These calculated values have been blurred a little, so none is exact.

Method: approximate r²SCAN (VASP, relaxed, spin orbit: False); property: impurity segregation energy from the bulk; structure: sample 7 of the contact of amorphous Ti₀.₅₀(Si,Ge)0.50 on Si₀.₅Ge₀.₅ with Ge replaced by In at plane 1, site 3 (2 Ge and 2 Si neighbours); value: -0.9 eV.
[approximate r²SCAN (VASP, relaxed)] The impurity segregation energy from the bulk for a substitutional antimony impurity at the Si₀.₅Ge₀.₅/amorphous Ti₀.₃₃(Si,Ge)0.67 junction (sample 4, atomic plane 3, germanium site 4, adjacent to 1 titanium, 1 germanium and 3 silicon atoms) is about -0.48 eV.
In the approximate r²SCAN (VASP, relaxed, force limit: 0.01) description of Ga substituting for Ge in plane 2 (site 5, 3 Ge and 1 Si neighbors) at the a-Ti₀.₅₀(Si,Ge)0.50/Si₀.₅Ge₀.₅ interface, wide sample 9, the impurity segregation energy from the bulk is -0.4 eV.
With exchange and correlation described by approximate r²SCAN (VASP, relaxed), the impurity segregation energy from the bulk for the P-doped a-Ti₀.₃₃Si₀.₆₇/Si contact (sample 1, dopant on Si site 1 in plane 5, with 4 Si neighbors) is -0.3 eV.
We report the approximate r²SCAN (VASP, relaxed, k points: 4) impurity segregation energy from the bulk for substitutional C on Ge site 1 (3 Ge and 1 Si neighbors) in the film of the amorphous Ti₀.₅₀(Si,Ge)0.50/Si₀.₅Ge₀.₅ contact (sample 17) as 0.2 eV.
The approximate r²SCAN (Ansatz, on VASP's structure) functional places the impurity segregation energy from the bulk for B-doped a-Ti₀.₃₃(Si,Ge)0.67/Si₀.₅Ge₀.₅ contact sample 2 (dopant on Si site 1, plane 2, coordination: 2 Ge + 2 Si) at about 0.07 eV.
Result for the P_Si point defect with 1 Ti, 2 Ge and 2 Si neighbours in amorphous Ti₀.₅₀(Si,Ge)0.50 at its contact with the Si₀.₅Ge₀.₅ substrate (site 2 of sample 15), approximate r²SCAN (VASP, relaxed) level, impurity segregation energy from the bulk: about -0.76 eV.
As for the Sb-doped a-Ni₀.₅₀Si₀.₅₀/Si contact (sample 3, dopant on Si site 1 in plane 3, with 4 Si neighbors), the impurity segregation energy from the bulk with approximate r²SCAN (VASP, relaxed, k points: 4, spin orbit: False) comes out at about -0.59 eV.
Question: For Al-doped a-Ti₀.₅₀(Si,Ge)0.50/Si₀.₅Ge₀.₅ contact sample 3 (dopant on Si site 2, plane 2, coordination: 2 Ge + 2 Si), what is the impurity segregation energy from the bulk in approximate r²SCAN (Ansatz, unrelaxed)? Answer: about -0.56 eV.
